Rough figures, taken from calculations and perturbed at random

Task: estimate the approximate HSE result for B on N's site next to a vacancy of N in h-BN [P63/mmc].
Answer: association energy for B_N⁰ + V_N⁺¹ -> (B_N-V_N)⁺¹ (energy cost of separating the pair) 1 eV

Task: estimate the approximate HSE result for the Ca_Hf–Cu_i pair in monoclinic HfO2.
Answer: association energy for Ca_Hf⁻¹ + Cu_i⁺² -> (Ca_Hf-Cu_i)⁺¹ (energy cost of separating the pair) 1.33 eV

Task: estimate the approximate HSE result for the Al_Si–B_Si pair in Hf1 O4 Si1 [I4_1/amd] (remark: Al_Si–B_Si can rearrange into a lower defect).
Answer: trap level Et − Ev (-1/-2) 0.89 eV

Q: What does approximate HSE give for the Al_Ga–V_In pair in Ga1 In1 O4 Zn1 [P2/m] (ordered alloy) (remark: the host may rearrange around Al_Ga–v_In(0); Al_Ga–v_In can rearrange into a lower defect; the host may rearrange around v_In(0))?
A: The association energy for Al_Ga⁰ + V_In⁰ -> (Al_Ga-V_In)⁰ (energy cost of separating the pair) is -0.08 eV.

Q: What does approximate HSE give for the Mg_Al–H_i pair in wurtzite AlN [P6_3mc]?
A: The association energy for Mg_Al⁰ + H_i⁺¹ -> (Mg_Al-H_i)⁺¹ (energy cost of separating the pair) is 0.4 eV.

Task: estimate the approximate HSE result for the Al_In–N_O pair in bixbyite In2O3.
Answer: trap level Et − Ev (0/-1) 2.38 eV

Q: What does approximate HSE give for the Al_Ti–Mg_Ti pair in anatase TiO2 (remark: the host may rearrange around Al_Ti–Mg_Ti(+1); a lower state of Al_Ti–Mg_Ti(+1) may be missing; the host may rearrange around Mg_Ti(+1))?
A: The association energy for Al_Ti⁰ + Mg_Ti⁺¹ -> (Al_Ti-Mg_Ti)⁺¹ (energy cost of separating the pair) is 1.57 eV.

Task: estimate the approximate HSE result for the Fe_Ga–Li_Ga pair in beta-Ga2O3.
Answer: association energy for Fe_Ga⁺¹ + Li_Ga⁺¹ -> (Fe_Ga-Li_Ga)⁺² (energy cost of separating the pair) 0.01 eV

Task: estimate the approximate HSE result for Mg on Ga's site next to S on P's site in zinc-blende GaP [F-43m].
Answer: association energy for Fermi energy at mid-gap (energy cost of separating the pair) 0.58 eV

Q: What does approximate HSE give for the Na_Sn–H_i pair in α-SnO?
A: The association energy for Fermi energy at mid-gap (energy cost of separating the pair) is 0.52 eV.

Q: What does approximate HSE give for the Ga_Si–V_Si pair in 4H-SiC (remark: Ga_Si–v_Si(-4) may not be converged; Ga_Si–v_Si can rearrange into a lower defect)?
A: The trap level Et − Ev (-3/-4) is 2.48 eV.

Q: What does approximate HSE give for V_C-mediated Se_C diffusion in diamond-cubic C [Fd-3m] (net charge 0) (remark: r2SCAN's barrier changed by +0.40 eV from the smaller supercell to the larger, so it may not be converged in the cell's size; The program warned of excitonic_instability at the lowest form or on the highest hop, so an electronic state may not be the lowest; At the highest saddle the closed shell isn't the lowest electronic state)?
A: The migration barrier in all three dimensions is 9.3 eV.

Task: estimate the approximate HSE result for the Zn_Si–F_i pair in c-Si.
Answer: trap level Et − Ev (+1/0) -0.34 eV

Q: What does approximate r²SCAN give for diffusion of interstitial Br in corundum Al2O3 [R-3c] (singly negative)?
A: The migration barrier in all three dimensions is 1.81 eV.

Q: What does approximate HSE give for the N_O–V_O pair in rhombohedral LaAlO3?
A: The association energy for N_O⁰ + V_O⁺² -> (N_O-V_O)⁺² (energy cost of separating the pair) is 0.05 eV.

Q: What does approximate HSE give for the Ga_Zr–Ti_Zr pair in monoclinic ZrO2 (remark: the host may rearrange around Ga_Zr–Ti_Zr(+1))?
A: The trap level Et − Ev (+1/0) is 0.79 eV.